All values below are estimates from a machine-learned model of what the named method would give, not calculations or measurements. Some random noise has been added.

Q: What is the ML-estimated HSE06 neutral complex binding energy for a single Te atom replacing Si and the C_i defect in adjacent positions in the Si (Fd-3m) lattice? A: 0.7 eV.
The ML-estimated r2SCAN functional places the interface segregation energy for Fe at an interstitial site at an interface site in the Sb (arsenic type)/Ge(001) stack (remark: an idealized interface) at -1.8 eV.
Note on a defect pair in bulk hexagonal BN with F substituting for N next to Ge on the B sublattice: pair dissociation energy (energy needed to split the neutral pair into isolated neutral defects) with ML-estimated HSE06 is 5.1 eV.
Our ML-estimated HSE06 estimate of the binding energy (separated minus paired, all defects neutral) for the 1NN complex of one Au atom in place of a host Cd atom with substitutional Si on the Te site in zinc-blende CdTe is 0.12 eV.
For an interstitial W atom immediately neighbouring the Pd_Ca substitutional defect in CaF2 (Fm-3m), the binding energy (drop in energy from two distant neutral defects to one neutral pair) at the ML-estimated HSE06 level of theory is about 4.2 eV.
The value we adopt for the ML-estimated r2SCAN interfacial dopant segregation energy of one Fe atom in an interstitial position located at the Si(110)/YC2 boundary (remark: an idealized interface) is -2.22 eV.
